Predictions of a model fitted to DFT for possibly hypothetical materials (not calculations):

With ML-r²SCAN+rVV10, we obtain for a stack of two ZnNi₃Cl₂(OH)₆ monolayers (remark: this method failed a lab check) a work of separation of 0.671 J/m².

Calculations on the (001) surface plane of P₂HfO₅ (space group Pbca, No. 61) with ML-r2SCAN meta-GGA yield a surface energy of 0.25 J/m².

Calculations on Li₂Cu₃F₈ (space group C2/m, No. 12) with ML-r2SCAN meta-GGA yield a formation energy of -2.21 eV per atom.

Calculations on the (10-1) surface plane of Y₆Ag₅Te (space group C2/m, No. 12) with ML-r2SCAN meta-GGA yield a work function of 3.27 eV.

Calculations on the (111) surface plane of PdGa₃ (space group P4/mmm, No. 123) with an ML model of the study of adsorption in HSE06 (starting from r²SCAN's structures) yield an adsorption energy of CO by HSE06 of -0.35 eV.

Calculations on Ge in Cu at 550 K with ML-r2SCAN meta-GGA yield a free energy of segregation to grain boundaries of -0.39 eV.

With ML-r2SCAN meta-GGA, we obtain for the (101) surface plane of Cs₂LiAlO₃ (space group P2₁/m, No. 11) a surface energy of 0.31 J/m².

Calculations on a-Si₁₆.₇Al₁₂.₅La₈.₇O₅₅.₂N₆.₈ with ML-r2SCAN meta-GGA (remark: a learned potential made the glass) yield a formation energy of -2.96 eV/atom.

With ML-HSE06 hybrid DFT, we obtain for the (201) surface plane of GdTa₃O₉ (space group C2/c, No. 15) (from the bulk band edges) an ionization energy of 8.65 eV.

With ML-r2SCAN meta-GGA, we obtain for Mo3Si on CdTe(110) an interface energy of 1.75 J/m².

Calculations on a S_Cd center in ordered CdSe₀.₂₅S₀.₇₅ (space group R3m, No. 160) with ML-HSE06 hybrid DFT (remark: further charges may be stable) yield a transition level above valence band (+1/0) of 0.36 eV.

With an ML model of a dielectric-dependent hybrid+SOC, we obtain for β-Al0.5Ga1.5O3/β-Al1.5In0.5O3 on β-In0.25Ga1.75O3(010) (remark: this method failed a lab check) a hole barrier from the first layer into the second of 0.34 eV.

With ML-r²SCAN+rVV10, we obtain for HfI₄ (space group C2/c, No. 15) an electron effective mass of 1.95 electron masses.

With ML-r2SCAN meta-GGA, we obtain for Sc₂Zr₃Sb₃ (space group P6₃/mcm, No. 193) a shear modulus of 46.3 GPa.

With ML-r2SCAN meta-GGA, we obtain for YAg₃In₂ (space group C2/m, No. 12) a plasma frequency of 4.02 eV.

With ML-r²SCAN+rVV10, we obtain for monolayer MoSSe (Se side down) in contact with rhodium ditelluride a unrelaxed work of separation of 0.32 J/m².